Surrogate-model predictions

At the ML-r2SCAN+rVV10 level, hexagonal WN (0001) on a hexagonal Dy (0001) substrate shows an interfacial work of separation of 5.35 J/m².
According to ML-r2SCAN+rVV10, cubic Ir (100) on an orthorhombic SrRuO3 (100) substrate has an interfacial work of separation of 2.71 J/m².
According to ML-r2SCAN+rVV10, B2 ErMg (111) on a cubic RbCl (110) substrate (remark: this method failed a lab check: work of separation) has an interfacial work of separation of 0.51 J/m².
According to ML-r2SCAN+rVV10, C15 PrMg2 (110) on a cubic CsBr (100) substrate (remark: this method failed a lab check: work of separation) has an interfacial work of separation of 0.48 J/m².
According to ML-r2SCAN+rVV10, I4/mmm Pt2Si(112) on I4mm Pb2ZrTiO6(110) [perovskite (100)] (remark: this method failed a lab check: work of separation) has an interfacial work of separation of 1.15 J/m².
At the ML-r2SCAN+rVV10 level, Pnma SrRuO3(100) on Fm-3m Pd(111) shows an interfacial work of separation of 2.34 J/m².
According to ML-r2SCAN+rVV10, orthorhombic Hf3AlN (001) on a cubic HfRu (110) substrate has an interfacial work of separation of 3.62 J/m².
At the ML-r2SCAN+rVV10 level, a Cd (0001)/Al-terminated 211 MAX-type Ti2AlC (0001) stack (remark: this method has passed no lab check, and failed one on pairs that react) shows an interfacial work of separation of 1.39 J/m².
At the ML-r2SCAN+rVV10 level, fcc Au (110) on a TiSi2-type RuAl2 (001) substrate (remark: this method failed a lab check: work of separation) shows an interfacial work of separation of 2.79 J/m².
At the ML-r2SCAN+rVV10 level, cubic AuZn (110) on a hexagonal LiPd (10-11) substrate shows an interfacial work of separation of 2.34 J/m².
At the ML-r2SCAN+rVV10 level, β-WP2 (010) on a rhombohedral CaMgC2O6 (10-14) substrate (remark: this method failed a lab check: work of separation) shows an interfacial work of separation of 0.34 J/m².
According to ML-r2SCAN+rVV10, L21 Co2FeAl (110) on a perovskite GdScO3 (001) substrate (remark: this method failed a lab check: work of separation) has an interfacial work of separation of 1.94 J/m².
At the ML-r2SCAN+rVV10 level, P6422 TaSi2(0001) on Fm-3m LiI(110) (remark: this method failed a lab check: work of separation) shows an interfacial work of separation of 0.75 J/m².
At the ML-r2SCAN+rVV10 level, hexagonal Ru (0001) on a NaTl-type LiGa (100) substrate shows an interfacial work of separation of 2.96 J/m².
At the ML-r2SCAN+rVV10 level, Pnma Ir2Si(010) on I41md TaAs(103) shows an interfacial work of separation of 2.73 J/m².
According to ML-r2SCAN+rVV10, cubic Cu3TaSe4 (110) on a cubic FeS2 (100) substrate has an interfacial work of separation of 0.71 J/m².